Values estimated by a neural network for known or invented materials (not simulated directly):

At the ML model of a dielectric-dependent hybrid with spin–orbit coupling level, the KTaO$_3$/NaNb$_x$Sb$_{1-x}$O$_3$ (x = 0.75) heterojunction (substrate: SrTiO$_3$(001)) (remark: this method failed a lab check) shows a ΔE$_v$ (KTaO$_3$ relative to NaNb$_{0.75}$Sb$_{0.25}$O$_3$) of 0.06 eV.
According to an ML model of a dielectric-dependent hybrid with spin–orbit coupling, the β-(Al$_x$Ga$_{1-x}$)$_2$O$_3$ (x = 0.625)/β-Al$_{0.5}$In$_{0.25}$Ga$_{1.25}$O$_3$ heterojunction (substrate: β-In$_{0.25}$Ga$_{1.75}$O$_3$(010)) (remark: this method failed a lab check) has a ΔE$_v$ (β-Al$_{1.25}$Ga$_{0.75}$O$_3$ relative to β-Al$_{0.5}$In$_{0.25}$Ga$_{1.25}$O$_3$) of -0.14 eV.
At the ML model of a dielectric-dependent hybrid with spin–orbit coupling level, the LaGaO$_3$/LaIn$_x$Lu$_{1-x}$O$_3$ (x = 0.5) heterojunction (substrate: AgTaO$_3$(001)) (remark: this method failed a lab check) shows a ΔE$_v$ (LaGaO$_3$ relative to LaIn$_{0.5}$Lu$_{0.5}$O$_3$) of -0.42 eV.
According to an ML model of a dielectric-dependent hybrid with spin–orbit coupling, the NaNbO$_3$/BiGa$_x$Sc$_{1-x}$O$_3$ (x = 0.25) heterojunction (substrate: CaTiO$_3$(001)) (remark: this method failed a lab check) has a ΔE$_v$ (NaNbO$_3$ relative to BiGa$_{0.25}$Sc$_{0.75}$O$_3$) of -1.30 eV.
At the ML model of a dielectric-dependent hybrid with spin–orbit coupling level, β-Al1.5Ga0.5O3/β-Ga2O3 on β-Ga2O3(010) (remark: this method failed a lab check) shows a ΔE$_v$ (β-Al$_{1.5}$Ga$_{0.5}$O$_3$ relative to β-Ga$_2$O$_3$) of -0.12 eV.
According to an ML model of a dielectric-dependent hybrid with spin–orbit coupling, the SrSn$_x$Ge$_{1-x}$O$_3$ (x = 0.75)/Ba$_x$Pb$_{1-x}$TiO$_3$ (x = 0.5) heterojunction (substrate: AgNbO$_3$(001)) (remark: this method failed a lab check) has a ΔE$_v$ (SrSn$_{0.75}$Ge$_{0.25}$O$_3$ relative to Ba$_{0.5}$Pb$_{0.5}$TiO$_3$) of -1.51 eV.
At the ML model of a dielectric-dependent hybrid with spin–orbit coupling level, the AgNbO$_3$/LaSc$_x$Lu$_{1-x}$O$_3$ (x = 0.5) heterojunction (substrate: SrSnO$_3$(001)) (remark: this method failed a lab check) shows a ΔE$_v$ (AgNbO$_3$ relative to LaSc$_{0.5}$Lu$_{0.5}$O$_3$) of 0.50 eV.
According to an ML model of a dielectric-dependent hybrid with spin–orbit coupling, BiSc0.75In0.25O3/SrHf0.5Ti0.5O3 on LaY0.75In0.25O3(001) (remark: this method failed a lab check) has a ΔE$_v$ (BiSc$_{0.75}$In$_{0.25}$O$_3$ relative to SrHf$_{0.5}$Ti$_{0.5}$O$_3$) of 0.69 eV.
At the ML model of a dielectric-dependent hybrid with spin–orbit coupling level, KTaO3/BaSnO3 on PbZr0.25Sn0.75O3(001) (remark: this method failed a lab check) shows a ΔE$_v$ (KTaO$_3$ relative to BaSnO$_3$) of 0.47 eV.
At the ML model of a dielectric-dependent hybrid with spin–orbit coupling level, the La$_x$Bi$_{1-x}$InO$_3$ (x = 0.5)/KNbO$_3$ heterojunction (substrate: PbSnO$_3$(001)) (remark: this method failed a lab check) shows a ΔE$_v$ (La$_{0.5}$Bi$_{0.5}$InO$_3$ relative to KNbO$_3$) of 0.43 eV.
According to an ML model of a dielectric-dependent hybrid with spin–orbit coupling, the SrHf$_x$Ti$_{1-x}$O$_3$ (x = 0.25)/SrGeO$_3$ heterojunction (substrate: La$_{0.5}$Bi$_{0.5}$ScO$_3$(001)) (remark: this method failed a lab check) has a ΔE$_v$ (SrHf$_{0.25}$Ti$_{0.75}$O$_3$ relative to SrGeO$_3$) of -0.13 eV.
At the ML model of a dielectric-dependent hybrid with spin–orbit coupling level, the La$_{0.5}$Y$_{0.5}$Al$_{0.75}$Sc$_{0.25}$O$_3$/Ba$_x$Sr$_{1-x}$TiO$_3$ (x = 0.5) heterojunction (substrate: KTaO$_3$(001)) (remark: this method failed a lab check) shows a ΔE$_v$ (La$_{0.5}$Y$_{0.5}$Al$_{0.75}$Sc$_{0.25}$O$_3$ relative to Ba$_{0.5}$Sr$_{0.5}$TiO$_3$) of -0.39 eV.
At the ML model of a dielectric-dependent hybrid with spin–orbit coupling level, the K$_{0.5}$Na$_{0.5}$Nb$_{0.75}$Sb$_{0.25}$O$_3$/PbTiO$_3$ heterojunction (substrate: BaSnO$_3$(001)) (remark: this method failed a lab check) shows a ΔE$_v$ (K$_{0.5}$Na$_{0.5}$Nb$_{0.75}$Sb$_{0.25}$O$_3$ relative to PbTiO$_3$) of -0.93 eV.
At the ML model of a dielectric-dependent hybrid with spin–orbit coupling level, the β-(Al$_x$Ga$_{1-x}$)$_2$O$_3$ (x = 0.375)/β-Al$_{0.75}$In$_{0.5}$Ga$_{0.75}$O$_3$ heterojunction (substrate: β-In$_{0.5}$Ga$_{1.5}$O$_3$($\bar{2}$01)) (remark: this method failed a lab check) shows a ΔE$_v$ (β-Al$_{0.75}$Ga$_{1.25}$O$_3$ relative to β-Al$_{0.75}$In$_{0.5}$Ga$_{0.75}$O$_3$) of -0.18 eV.
According to an ML model of a dielectric-dependent hybrid with spin–orbit coupling, the NaTa$_x$Nb$_{1-x}$O$_3$ (x = 0.75)/CaHfO$_3$ heterojunction (substrate: SrTiO$_3$(001)) (remark: this method failed a lab check) has a ΔE$_v$ (NaTa$_{0.75}$Nb$_{0.25}$O$_3$ relative to CaHfO$_3$) of 0.12 eV.
According to an ML model of a dielectric-dependent hybrid with spin–orbit coupling, the YLuO$_3$/PbTiO$_3$ heterojunction (substrate: SrTiO$_3$(001)) (remark: this method failed a lab check) has a ΔE$_v$ (YLuO$_3$ relative to PbTiO$_3$) of -0.68 eV.
According to an ML model of a dielectric-dependent hybrid with spin–orbit coupling, the BaSnO$_3$/YLuO$_3$ heterojunction (substrate: SrTiO$_3$(001)) (remark: this method failed a lab check) has a ΔE$_v$ (BaSnO$_3$ relative to YLuO$_3$) of -1.23 eV.
According to an ML model of a dielectric-dependent hybrid with spin–orbit coupling, the La$_x$Bi$_{1-x}$ScO$_3$ (x = 0.5)/KTaO$_3$ heterojunction (substrate: LaScO$_3$(001)) (remark: this method failed a lab check) has a ΔE$_v$ (La$_{0.5}$Bi$_{0.5}$ScO$_3$ relative to KTaO$_3$) of 0.75 eV.
According to an ML model of a dielectric-dependent hybrid with spin–orbit coupling, a NaSbO₃/SrGeO₃ heterostructure grown on BiAl₀.₇₅Ga₀.₂₅O₃(001) (remark: this method failed a lab check) has a ΔE$_v$ (NaSbO$_3$ relative to SrGeO$_3$) of -1.01 eV.
At the ML model of a dielectric-dependent hybrid with spin–orbit coupling level, the BaZr$_x$Ge$_{1-x}$O$_3$ (x = 0.25)/K$_x$Ag$_{1-x}$SbO$_3$ (x = 0.5) heterojunction (substrate: KTaO$_3$(001)) (remark: this method failed a lab check) shows a ΔE$_v$ (BaZr$_{0.25}$Ge$_{0.75}$O$_3$ relative to K$_{0.5}$Ag$_{0.5}$SbO$_3$) of -0.44 eV.
According to an ML model of a dielectric-dependent hybrid with spin–orbit coupling, the NaNbO$_3$/KTaO$_3$ heterojunction (substrate: PrScO$_3$(001)) (remark: this method failed a lab check) has a ΔE$_v$ (NaNbO$_3$ relative to KTaO$_3$) of 0.22 eV.
At the ML model of a dielectric-dependent hybrid with spin–orbit coupling level, β-AlIn0.25Ga0.75O3/β-Al1.25In0.5Ga0.25O3 on β-Al0.75Ga1.25O3(−201) (remark: this method failed a lab check) shows a ΔE$_v$ (β-AlIn$_{0.25}$Ga$_{0.75}$O$_3$ relative to β-Al$_{1.25}$In$_{0.5}$Ga$_{0.25}$O$_3$) of -0.18 eV.
According to an ML model of a dielectric-dependent hybrid with spin–orbit coupling, the β-Al$_{0.25}$In$_{0.25}$Ga$_{1.5}$O$_3$/β-(In$_x$Ga$_{1-x}$)$_2$O$_3$ (x = 0.125) heterojunction (substrate: β-Al$_{0.25}$Ga$_{1.75}$O$_3$($\bar{2}$01)) (remark: this method failed a lab check) has a ΔE$_v$ (β-Al$_{0.25}$In$_{0.25}$Ga$_{1.5}$O$_3$ relative to β-In$_{0.25}$Ga$_{1.75}$O$_3$) of -0.02 eV.
According to an ML model of a dielectric-dependent hybrid with spin–orbit coupling, Y0.5Bi0.5ScO3/Ba0.5Sr0.5GeO3 on KNbO3(001) (remark: this method failed a lab check) has a ΔE$_v$ (Y$_{0.5}$Bi$_{0.5}$ScO$_3$ relative to Ba$_{0.5}$Sr$_{0.5}$GeO$_3$) of 0.75 eV.
According to an ML model of a dielectric-dependent hybrid with spin–orbit coupling, the PbHfO$_3$/Sr$_x$Ca$_{1-x}$HfO$_3$ (x = 0.5) heterojunction (substrate: PrScO$_3$(001)) (remark: this method failed a lab check) has a ΔE$_v$ (PbHfO$_3$ relative to Sr$_{0.5}$Ca$_{0.5}$HfO$_3$) of 1.27 eV.
According to an ML model of a dielectric-dependent hybrid with spin–orbit coupling, the Sr$_x$Pb$_{1-x}$SnO$_3$ (x = 0.5)/PbSnO$_3$ heterojunction (substrate: PrScO$_3$(001)) (remark: this method failed a lab check) has a ΔE$_v$ (Sr$_{0.5}$Pb$_{0.5}$SnO$_3$ relative to PbSnO$_3$) of -0.06 eV.
At the ML model of a dielectric-dependent hybrid with spin–orbit coupling level, the LaGaO$_3$/KTa$_x$Nb$_{1-x}$O$_3$ (x = 0.5) heterojunction (substrate: La$_{0.5}$Bi$_{0.5}$Ga$_{0.75}$Sc$_{0.25}$O$_3$(001)) (remark: this method failed a lab check) shows a ΔE$_v$ (LaGaO$_3$ relative to KTa$_{0.5}$Nb$_{0.5}$O$_3$) of 0.01 eV.
According to an ML model of a dielectric-dependent hybrid with spin–orbit coupling, BiLuO3/La0.5Bi0.5In0.5Y0.5O3 on LaScO3(001) (remark: this method failed a lab check) has a ΔE$_v$ (BiLuO$_3$ relative to La$_{0.5}$Bi$_{0.5}$In$_{0.5}$Y$_{0.5}$O$_3$) of 0.28 eV.
At the ML model of a dielectric-dependent hybrid with spin–orbit coupling level, β-Al0.5In0.25Ga1.25O3/β-AlGaO3 on β-Al1.5In0.25Ga0.25O3(010) (remark: this method failed a lab check) shows a ΔE$_v$ (β-Al$_{0.5}$In$_{0.25}$Ga$_{1.25}$O$_3$ relative to β-AlGaO$_3$) of 0.15 eV.
At the ML model of a dielectric-dependent hybrid with spin–orbit coupling level, the β-(In$_x$Ga$_{1-x}$)$_2$O$_3$ (x = 0.125)/β-(Al$_x$Ga$_{1-x}$)$_2$O$_3$ (x = 0.375) heterojunction (substrate: β-Al$_{1.5}$In$_{0.25}$Ga$_{0.25}$O$_3$($\bar{2}$01)) (remark: this method failed a lab check) shows a ΔE$_v$ (β-In$_{0.25}$Ga$_{1.75}$O$_3$ relative to β-Al$_{0.75}$Ga$_{1.25}$O$_3$) of 0.31 eV.
At the ML model of a dielectric-dependent hybrid with spin–orbit coupling level, β-Al1.5In0.5O3/β-AlIn0.25Ga0.75O3 on β-Ga2O3(010) (remark: this method failed a lab check) shows a ΔE$_v$ (β-Al$_{1.5}$In$_{0.5}$O$_3$ relative to β-AlIn$_{0.25}$Ga$_{0.75}$O$_3$) of -0.16 eV.
According to an ML model of a dielectric-dependent hybrid with spin–orbit coupling, the β-Ga$_2$O$_3$/β-(Al$_x$Ga$_{1-x}$)$_2$O$_3$ (x = 0.75) heterojunction (substrate: β-Al$_{0.75}$Ga$_{1.25}$O$_3$(010)) (remark: this method failed a lab check) has a ΔE$_v$ (β-Ga$_2$O$_3$ relative to β-Al$_{1.5}$Ga$_{0.5}$O$_3$) of 0.13 eV.